# Neural-network predictions for known or invented materials (not simulated directly)

film of Rb3AuO(110) (Pm-3m) on CsPbF3(110) (Pm-3m) / ML-r2SCAN+rVV10 with HSE06 band edges / VBM of the film relative to the substrate: 1.20 eV